formula	symmetry	theory	Δn(589 nm)
potassium mercury chromium chloride (KHgCrCl6)	P-31c, No. 163	ML-r²SCAN+U+rVV10 shifted to the HSE06 gap	0.06
barium scandium chloride (Ba2ScCl7)	P2_1, No. 4	ML-r²SCAN+rVV10 shifted to the HSE06 gap	0.021
silver molybdenum fluoride (Ag3Mo4F19)	P-1, No. 2	ML-r²SCAN shifted to the HSE06 gap	0.19
magnesium titanium nickel oxide (Mg3Ti4NiO12)	Cmc2_1, No. 36	ML-r²SCAN shifted to the HSE06 gap	0.08
rubidium sodium cerium fluoride (RbNaCeF6)	P-31c, No. 163	ML-r²SCAN+rVV10 shifted to the HSE06 gap	0.023
C8H4N8	P2_1, No. 4	ML-r²SCAN+rVV10 shifted to the HSE06 gap	0.5
Ba2ZnCrO6	I-4	ML-r²SCAN+U shifted to the HSE06 gap	0.03
TaOF3	P-1, No. 2	ML-r²SCAN+rVV10 shifted to the HSE06 gap	0.14
rubidium europium iodide (RbEuI3)	Cmcm, No. 63	ML-r²SCAN+rVV10 shifted to the HSE06 gap	0.025
C5H6YCl4N	Cc, No. 9	ML-r²SCAN+rVV10 shifted to the HSE06 gap	0.11
Ca4H10SeSn	P21/c	ML-r²SCAN+rVV10 shifted to the HSE06 gap	0.03
Ga2CS	I-42d	ML-r²SCAN shifted to the HSE06 gap	0.07